monoclinic calcium vanadium oxide CaV5O7 [P21/m, monoclinic]
functional: ML-HSE06, on the structure from r²SCAN+U
electronic contribution to the dielectric constant: 7.5

crystalline NbReN2 on amorphous HfO2 with 7 O/nm² between them
functional: ML-r2SCAN meta-GGA
remark: a learned potential made the glass; this method failed a lab check
effective workfunction Φ_eff: 5.3 eV

crystalline Os on amorphous ZrO2, interfacial oxygen 7 nm⁻²
functional: ML-r2SCAN meta-GGA
remark: a learned potential made the glass
unrelaxed Wad: 1.7 J m⁻²

tetragonal V-Cu-Ga compound V2CuGa [P4/mmm, tetragonal]
functional: ML-r2SCAN meta-GGA
ΔEf: -0.2 eV atom⁻¹

a-Ag0.12Sb0.13Se0.65S0.1
functional: ML-r²SCAN+rVV10
remark: a learned potential made the glass
formation energy: 0.0 eV atom⁻¹

rhombohedral MgAl2O7B2 [R32, rhombohedral]
functional: ML-r2SCAN meta-GGA
effective mass of electrons: 0.6 m_e

junction between ZnxCd1−xSe (x = 0.625) and In0.375Ga0.625As0.8125Sb0.1875, (001) orientation, at the in-plane lattice constant of GaAs
functional: ML-HSE06 with spin–orbit coupling
remark: this method failed a lab check
conduction band lineup (In0.375Ga0.625As0.8125Sb0.1875 measured from Zn0.625Cd0.375Se): -0.1 eV

monoclinic AlLiSiO4 [Pc, monoclinic], (101) face
functional: ML-r2SCAN meta-GGA
ionisation energy: 6.7 eV

MgMn3O4 [Pm-3m], neutral O vacancy, O-rich
functional: ML-r²SCAN+U
ΔEf: 5.5 eV

triclinic Ba10Cr4O25P2 [P1, triclinic]
functional: ML-PBEsol+U
static k value: 16

junction between InAs1−xPx (x = 0.0625) and AlP, (001) orientation, at the in-plane lattice constant of GaSb
functional: ML-HSE06 with spin–orbit coupling
remark: this method failed a lab check
conduction band lineup (AlP measured from InAs0.9375P0.0625): 0.5 eV

trigonal La-Pt-Zn compound La3Pt2Zn4 [P-3m1, trigonal]
functional: ML-r2SCAN meta-GGA
predicted band gap: 0.0 eV

ZnTe(001) with a PtGe2 overlayer
functional: ML-r2SCAN meta-GGA
interfacial energy γ: 0.8 J m⁻²

Al3Sn on amorphous SiO2
functional: ML-r2SCAN meta-GGA
remark: a learned potential made the glass; this method failed a lab check
effective workfunction Φ_eff: 4.0 eV

BaTe3(001)/Ca3AsN(100) stack
functional: ML-r²SCAN+rVV10
remark: this method failed a lab check
work of separation W_sep: 1.1 J m⁻²

orthorhombic Ba-Ag-Ga compound BaAg3Ga [Fmm2, orthorhombic]
functional: ML-r2SCAN meta-GGA
ρ(300 K): 49 uOhm cm

LaSn3(111)/ilmenite-type CaSnO3(0001) stack
functional: ML-r²SCAN+rVV10
remark: this method failed a lab check
work of separation W_sep: 0.7 J m⁻²

a-Co0.46Ta0.13B0.17P0.24
functional: ML-r2SCAN meta-GGA
remark: a learned potential made the glass
formation energy: -0.3 eV atom⁻¹

monoclinic tin molybdenum oxide SnMoO4 [C2/m, monoclinic], (010) face, from the bulk band edges
functional: ML-r²SCAN+U
ionisation energy: 6.3 eV

orthorhombic Ga2Li2SiS6 [Fdd2, orthorhombic]
functional: ML-HSE06 hybrid DFT
predicted band gap: 4.1 eV

orthorhombic potassium palladium oxide K2PdO2 [Immm, orthorhombic], (011) face
functional: ML-r2SCAN meta-GGA
ionisation energy: 1.9 eV

rhombohedral calcium tungsten oxide CaWO2 [R-3m, rhombohedral]
functional: ML-r²SCAN+U
ΔEf: -2.2 eV atom⁻¹

Zn4PS2Br [I-42m]
functional: ML-r2SCAN meta-GGA
remark: without LO-TO splitting
maximum zone-center phonon frequency (no LO-TO splitting): 386 cm-1

monoclinic palladium gallium selenide PdGa2Se4 [C2/m, monoclinic]
functional: ML-r2SCAN meta-GGA
electronic contribution to the dielectric constant: 9

tetragonal Ta-Fe-Ni compound TaFe2Ni [P4/mmm, tetragonal]
functional: ML-r2SCAN meta-GGA
plasma energy ħω_p: 4.3 eV

hexagonal silver thallium tungsten oxide AgTl3W2O8 [P63mc, hexagonal]
functional: ML-r2SCAN meta-GGA
bulk modulus K: 32 GPa

monoclinic GeScO3 [C2/m, monoclinic], (001) face
functional: an ML model of the study of adsorption in HSE06 (starting from r²SCAN's structures)
Ead of F using HSE06: 0.3 eV

cubic indium monoarsenide [F-43m, cubic], Ba on the In site, Δμ at the growth limit of lowest defect ΔHf
functional: ML-r²SCAN+rVV10 with HSE06 band edges
remark: further charges may be stable
formation energy ΔEf with the Fermi level at the center of the bandgap: 2.8 eV

Mg3WN4 [Pnma], interstitial N
functional: ML-HSE06 hybrid DFT
remark: further charges may be stable
ε(+/0) − Ev: 1.3 eV

monoclinic yttrium potassium oxide YK3O6 [C2/m, monoclinic]
functional: ML-r2SCAN meta-GGA
predicted band gap: 3.1 eV

cubic V-Pt-Ga compound V6PtGa [Pm-3, cubic], (111) face
functional: ML-r2SCAN meta-GGA
surface energy σ: 2.6 J m⁻²

K2ScIO6 [R-3m]
functional: ML-HSE06 hybrid DFT
predicted band gap: 4.0 eV